Machine-learning estimates, not calculations

## Ag(111) on Ti2N(110) (anti-rutile structure)
surrogate r²SCAN+rVV10 results
remark: this method has passed no lab check, and failed one on pairs that react
work of separation (WoS): 2.44 J/m2

## P63/mmc Ti2AlC(0001) on P6422 TaSi2(10-10)
surrogate r²SCAN+rVV10 results
work of interfacial separation: 4.09 J/m2

## C(100) (Fd3̄m) grown on SiO₂(110) (I4̄2d)
surrogate r²SCAN+rVV10 results
work of interfacial separation: 3.22 J/m2

## Ta₃Al₂C(100) (P4₁32) grown on TbZn(100) (Pm3̄m)
surrogate r²SCAN+rVV10 results
work of interfacial separation: 3.59 J/m2

## ScB₂(101̄1) (P6/mmm) grown on SrPo(100) (Fm3̄m)
surrogate r²SCAN+rVV10 results
remark: this method failed a lab check: work of separation
work of interfacial separation: 0.92 J/m2

## ZrTe(101̄1) (P6̄m2) grown on TiSi(110) (Pnma)
surrogate r²SCAN+rVV10 results
work of interfacial separation: 2.46 J/m2

## Fm-3m BaO(100) on P21/m HfS3(001)
surrogate r²SCAN+rVV10 results
work of interfacial separation: 0.39 J/m2

## AlAs(110) (F4̄3m) grown on KO(110) (Cmce)
surrogate r²SCAN+rVV10 results
work of interfacial separation: 0.8 J/m2

## ZrPtGe(001) (Pnma) grown on TiRe(111) (Pm3̄m)
surrogate r²SCAN+rVV10 results
work of interfacial separation: 4.68 J/m2

## ZnF₂(100) covered by Al(001)
surrogate r²SCAN+rVV10 results
remark: this method has passed no lab check, and failed one on pairs that react
work of separation (WoS): 1.18 J/m2

## GaP(110) (F4̄3m) grown on TiO₂(101) (P4₂/mnm)
surrogate r²SCAN+rVV10 results
work of interfacial separation: 0.54 J/m2

## LuIr₂(100) (Fd3̄m) grown on FePt(100) (P4/mmm)
surrogate r²SCAN+rVV10 results
work of interfacial separation: 4.15 J/m2

## Im-3m Nb(100) on Pnma NdBO3(101)
surrogate r²SCAN+rVV10 results
remark: this method failed a lab check: work of separation
work of interfacial separation: 1.32 J/m2

## Ni(100) (Fm3̄m) grown on Bi₄Si₃O₁₂(100) (I4̄3d)
surrogate r²SCAN+rVV10 results
remark: this method failed a lab check: work of separation
work of interfacial separation: 1.54 J/m2

## NiAl(110) on C(110) (diamond structure)
surrogate r²SCAN+rVV10 results
remark: this method failed its lab check
work of separation (WoS): 3.75 J/m2

## Al(100) (Fm3̄m) grown on Ga₂AsP(100) (P4̄m2) [zincblende (110)]
surrogate r²SCAN+rVV10 results
remark: this method failed a lab check: work of separation
work of interfacial separation: 1.3 J/m2

## PdGa(100) (P2₁3) grown on Pt₅Se₄(001) (P2₁/c)
surrogate r²SCAN+rVV10 results
work of interfacial separation: 1.49 J/m2

## P63/mmc Ti2GaC(10-10) on I-42d AgGaTe2(101)
surrogate r²SCAN+rVV10 results
remark: this method failed a lab check: work of separation
work of interfacial separation: 1.14 J/m2

## Dy₂O₂Te(103) (I4/mmm) grown on MgGeO₃(110) (C2/c)
surrogate r²SCAN+rVV10 results
work of interfacial separation: 1.08 J/m2

## LaInO₃(001) covered by Cd(0001)
surrogate r²SCAN+rVV10 results
remark: this method failed a lab check: a work of adhesion's change between two substrates
work of separation (WoS): 0.72 J/m2

## ZrSi(111) (Cmcm) grown on AcOCl(001) (P4/nmm)
surrogate r²SCAN+rVV10 results
remark: this method failed a lab check: work of separation
work of interfacial separation: 0.61 J/m2

## CuInTe₂(103) (I4̄2d) grown on MoS₂(0001) (R3m)
surrogate r²SCAN+rVV10 results
work of interfacial separation: 0.18 J/m2

## Gd₂BiO₂(103) (I4/mmm) grown on MnIr(110) (P4/mmm)
surrogate r²SCAN+rVV10 results
work of interfacial separation: 2.32 J/m2

## BaNbO₃(100) (Pm3̄m) grown on Ag₂O(100) (Pn3̄m)
surrogate r²SCAN+rVV10 results
remark: this method failed a lab check: work of separation
work of interfacial separation: 3.26 J/m2

## InGaSb₂(112) (P4̄m2) [zincblende (110)] grown on BN(110) (F4̄3m)
surrogate r²SCAN+rVV10 results
work of interfacial separation: 0.31 J/m2

## Fm-3m LaH2(110) on P63/mcm Hf5Si3(10-11)
surrogate r²SCAN+rVV10 results
work of interfacial separation: 1.81 J/m2

## Cmcm Nb2B3(010) on Fm-3m NiSi2(110)
surrogate r²SCAN+rVV10 results
work of interfacial separation: 3.71 J/m2

## Nb₃Sn(110) (Pm3̄n) grown on CaTiO₃(100) (Pnma)
surrogate r²SCAN+rVV10 results
remark: this method failed a lab check: work of separation
work of interfacial separation: 2.58 J/m2

## P63/mmc Ti2InN(0001) on P6/mmm NbAu2(10-11)
surrogate r²SCAN+rVV10 results
work of interfacial separation: 4.56 J/m2

## Ca(001) on BN(0001) (layered boron nitride structure)
surrogate r²SCAN+rVV10 results
remark: this method failed its lab check
work of separation (WoS): 0.21 J/m2

## Pt₂Si(112) (I4/mmm) grown on PdF₄(110) (Fdd2)
surrogate r²SCAN+rVV10 results
remark: this method failed a lab check: work of separation
work of interfacial separation: 2.58 J/m2

## Cu₃Sn(100) (Pmmn) grown on RuAl(110) (Pm3̄m)
surrogate r²SCAN+rVV10 results
work of interfacial separation: 3.33 J/m2